# Values estimated by a neural network for materials that may not exist

Calculations on a neutral Se vacancy defect (Vac$_{Se}$) in Zn$_{9}$Cd$_{8}$HgSe$_{14}$S$_{4}$ [Pmn2$_{1}$] with ML-r2SCAN+rVV10 yield a change in net magnetic moment per vacancy of -0.001 μ_B.

With ML-r2SCAN meta-GGA, we obtain for a neutral Cu vacancy in Pd8CuAu3 [P4/mmm] a change in net magnetic moment per vacancy of 0.000 μ_B.